Estimates, from a fitted model

# ML-estimated Debye temperature [K]; ML-estimated melting point [kelvin]; ML-estimated atomic volume [Å³]
CeC3: 357, 2073, 14.3
Mo5P1.08B1.92: 497, 2370, 12.3
CoMoSb: 330, 1484, 16.7
Ba0.51Sr0.49Pb3: 128, 981, 32
Cr4Os2Te8: 194, 1319, 23
B2Pb7S2O15: 212, 1107, 15.5
tetragonal Ga12NiPr2 [P4/nbm, #125]: 297, 972, 18.8
Ca2YPb: 223, 1506, 32
CaPrSeBrO: 237, 1558, 23
Ni0.4Co0.6: 456, 1655, 11.0
Hf4N3: 411, 2946, 13.2
monoclinic CoTe2Pd2 [P2_1/m, #11]: 214, 1085, 18.4
Ce3Pd4P4: 273, 1668, 18.7
Sr3Ge2: 228, 1449, 32
SrGa0.21Al0.79Ge: 276, 1331, 25
CeLiSb2: 222, 1460, 26
DyMgPt: 211, 1630, 21
As4H2OSr8: 259, 1505, 26
GdTlAg: 180, 1161, 24
Rb0.9K0.1CdSb: 159, 959, 34
AsCe6: 155, 997, 31
GdPt2Sn2: 187, 1712, 21
Nb3Sn7: 252, 1383, 22
Ca2Al8SrO15: 580, 2042, 12.6
Mn2Ga0.55Al19.65: 482, 1043, 16.1
EuBr4: 124, 634, 34
LiInPt: 215, 1207, 16.7
Zn2Pt: 266, 1234, 16.0
CaGeS2: 314, 1231, 23
CeAgIr4: 234, 1916, 17.4
LaCu2P2: 344, 1568, 17.4
Sc2Ge2Ga [P4/mbm]: 356, 1412, 18.2